At the ML-r²SCAN level, NaLiSiB₃ (P-3m1, no. 164) shows an effective mass of holes of 0.70 m_0.

According to ML-r²SCAN, Cu₃Mg₃MnO₈ (C2/m, no. 12) has an effective mass of holes of 3.7 m_0.

According to ML-r²SCAN+rVV10, Na₂CaSn₂S₄ (C2/m, no. 12) has an effective mass of holes of 0.62 m_0.

According to ML-r²SCAN+rVV10, C₉H₁₂La₉OP (R3c, no. 161) has an effective mass of holes of 1.90 m_0.